Estimated by a model fitted to DFT

wurtzite GaN, nearest-neighbour pair of one Na atom in an interstitial position and F on the N sublattice | surrogate HSE06 | binding energy (positive if they attract) (F_N(+2) + Na_i(+1) → F_N–Na_i(+3)): -1 eV
c-In2O3, W substituting for In paired with a Li interstitial | surrogate HSE06 | pair binding energy (W_In(+3) + Li_i(+1) → W_In–Li_i(+4)): -0.97 eV